## CdNb2O6 [C2/m]
ML-r²SCAN+U results
electron effective mass: 1.52 electron masses

## Y2(BF4)F5 [P2_1/m]
ML-r²SCAN+rVV10 results
electron effective mass: 1.75 electron masses

## Be2GeSiN4 [I-4]
ML-DFT-r2SCAN results
electron effective mass: 0.43 electron masses

## Rb2TaTe3 [P-1]
ML-r²SCAN+rVV10 results
electron effective mass: 2.60 electron masses

## C10H6Cl6Si2Hg [P-4b2]
ML-r²SCAN+rVV10 results
electron effective mass: 1.20 electron masses

## BaHo2ZnO5 [Pnma]
ML-DFT-r2SCAN results
electron effective mass: 0.96 electron masses

## H14SIN17 [R32]
ML-r²SCAN+rVV10 results
electron effective mass: 4.6 electron masses

## KTlHgSnTe4 [I222]
ML-r²SCAN+rVV10 results
electron effective mass: 0.39 electron masses

## KNa3Tl9Cd2Cl17 [Cmcm]
ML-r²SCAN+rVV10 results
electron effective mass: 0.67 electron masses

## Si3Mn3Te2O16 [Cm]
ML-r²SCAN+U results
electron effective mass: 3.8 electron masses

## MgAl12Si4O27 [P-3]
ML-DFT-r2SCAN results
electron effective mass: 0.45 electron masses

## Tb3FeInO7 [P6_3]
ML-DFT-r2SCAN results
electron effective mass: 0.51 electron masses

## CdBe2Se3 [Cmc2_1]
ML-DFT-r2SCAN results
electron effective mass: 0.236 electron masses

## ordered Bi2Te2.5Se0.5 [P2/m], carriers: electrons
ML-HSE06 with spin-orbit coupling where it matters results
electron effective mass: 0.166 electron masses

## Sr2Zn2Hg3S7 [Cc]
ML-r²SCAN+rVV10 results
electron effective mass: 0.241 electron masses

## Ge2CO6 [Pnma]
ML-r²SCAN+rVV10, without spin-orbit coupling, over all directions results
electron effective mass: 0.52 electron masses